All results below come from a machine-learned surrogate that estimates what the named method would give; none is a calculation or measurement. Some random noise has been added.

The ML-predicted HSE06 binding energy (positive if they attract) (between neutral defects) for a complex of F substituting for P and B substituting for Ga in zinc-blende gallium phosphide (F4̄3m) is 0.4 eV.
For the interstitial trapping energy for the dopant-decorated vacancy C2V in germanium (Ge) after capturing an interstitial Pt atom (remark: all defects neutral), the ML-predicted HSE06 value is 4.0 eV.
The short answer is that the ML-predicted HSE06 binding energy (positive if they attract) (between neutral defects) for the complex formed by a Cd-for-Y substitution and the F interstitial in cubic yttrium(III) oxide (Ia$\bar{3}$) is 0.34 eV.
The ML-predicted r2SCAN functional places the relaxed work of separation (cost per unit area of detaching the film, with the impurity on the more favourable face) for an overlayer of Ba(110) on Sc2O3(110) with 5.1e14 F atoms per square centimetre at the buried interface (remark: not checked against measurements) at about 1.3 J m-2.
The table lists the ML-predicted HSE06 pairing energy (neutral defects, positive if bound) for the complex formed by Na at the Si position and the O interstitial in zinc blende Si0.5Ge0.5 (an ordered alloy) as 1.2 eV.
With the ML-predicted r2SCAN functional, the interfacial work of separation for a film of Sb(0001) on AlN(11-20) with Cl at a dose of 7.5e14 cm^-2 at the interface (remark: not checked against measurements) works out to 0.4 J m-2.
The short answer is that the ML-predicted r2SCAN segregation energy (dopant energy at the best interface site minus that inside the semiconductor) for substitutional Sb located at the Si(001)/Rh2Sb boundary (remark: an idealized interface) is -0.8 eV.
We consider Nb at the Ca position adjacent to Si at the F position (Nb(Ca)–Si(F)) in fluorite calcium fluoride, for which the ML-predicted HSE06 binding energy Eb (energy released on pairing) for neutral pair from neutral constituents is 3.0 eV.
Within the ML-predicted HSE06 approximation, the complex binding energy for neutral defects (positive means attraction) for Ni on Ga's site next to interstitial W in zinc-blende GaAs (F-43m) takes the value 1.91 eV.
ML-predicted HSE06 binding energy for neutral pair from neutral constituents (positive means attraction) for the Ru-As pair (Ru$_\text{i}$–As$_\text{O}$) in tetragonal hafnium orthosilicate (I4$_1$/amd, No. 141): about 5.59 eV.
For the Cu(111)-on-MgF2(110) interface carrying an amount of Al equivalent to 0.36 ML (remark: not checked against measurements), the ML-predicted r2SCAN relaxed film-substrate work of separation is about 0.6 J m-2.
Estimated work of separation for Ga(010) on W2C(111) with an amount of S equivalent to 3/4 ML between them (remark: this method has passed no lab check, and failed one on pairs that react) (ML-predicted r2SCAN+rVV10): 1.1 J m-2.
